These calculated values have been blurred a little, so none is exact

When the H_i defect as a nearest neighbour of one O atom in place of a host C atom in 3C-SiC is calculated with approximate HSE06, the binding energy in the neutral charge state is 2.51 eV.
When H at an interstitial site directly beside the H interstitial in zinc-blende GaAs is calculated with approximate HSE06, the binding energy (positive if they attract) (Fermi level at the valence band's top) is 0.52 eV.
We ran approximate HSE06 on a B atom occupying a Si site next to a Ti_Hf substitution in HfSiO4 (I41/amd) and found that its transition level above valence band (0/-1) is 1.03 eV.
When Li at an interstitial site adjacent to substitutional Ba on the Hf site in baddeleyite-type HfO2 is calculated with approximate HSE06 (remark: at or just beyond a band edge in HSE06), the transition level below conduction band (-1/-3) is 0.03 eV.
When interstitial H and Si on the Zn sublattice on neighbouring sites in wurtzite ZnO is calculated with approximate HSE06, the +3/+1 ionization level above the VBM is 2.19 eV.
When a single Al atom replacing Si next to substitutional C on the O site in alpha-quartz SiO2 (P3221) is calculated with approximate HSE06 (remark: Al_Si–C_O(0) has rearranged away from the named sites; Al_Si–C_O(-1) is lower with its parts further apart), the thermodynamic charge transition level (0/-1) from the valence band is 3.73 eV.
When bismuth at a silicon site paired with the silicon vacancy in c-Si is calculated with approximate HSE06, the binding energy evaluated at mid-gap is 1.8 eV.
When the W_Hf-V_Zr pair in HfZrO4 (Pc) (an ordered alloy) is calculated with approximate HSE06 (remark: the host may rearrange around W_Hf–v_Zr(+1); a level of W_Hf–v_Zr may be missing), the transition level above valence band (+1/0) is 1.54 eV.
When Al at a site normally held by Ge in the first coordination shell of the Si_Ge substitutional defect in Ge-I is calculated with approximate HSE06, the binding energy (Fermi level at the conduction band's bottom) is -0.01 eV.
When Ca occupying one Ga site adjacent to the V_Ga defect in wurtzite GaN is calculated with approximate HSE06 (remark: Ca_Ga–v_Ga(-4) may not be converged; Ca_Ga–v_Ga can rearrange into a lower defect), the -3/-4 ionization level above the VBM is 2.45 eV.
When a complex of La in place of one Al atom and substitutional Si on the Al sublattice in α-Al2O3 (R-3c) is calculated with approximate HSE06, the fixed-charge binding energy for La_Al(+2) + Si_Al(+1) → La_Al–Si_Al(+3) is -0.21 eV.
We ran approximate HSE06 on the N_O-H_i pair in tetragonal GeO2 and found that its binding energy of the neutral pair is 3.22 eV.
When a nearest-neighbor pair of C on the O site and Be on the Ga site in β-Ga2O3 (C2/m) is calculated with approximate HSE06, the position of the -1/-2 level above the VBM is 3.61 eV.
We ran approximate r2SCAN on diffusing B interstitials in Au (Fm-3m) (fcc) and found that its migration barrier (in all three dimensions) is 0.76 eV.
We ran approximate r2SCAN on Co_i in charge state +1 in MoS2 (bulk 2H, unpaired electrons: 2) and found that its hopping barrier for long-range diffusion (within the (0 0 1) plane) is 0.73 eV.
When the nearest-neighbour configuration of the O_i defect and substitutional Ga on the Zn site in crystalline InGaZnO4, with Ga and Zn ordered in rows is calculated with approximate HSE06, the binding energy (positive if they attract) (between neutral defects) is 0.45 eV.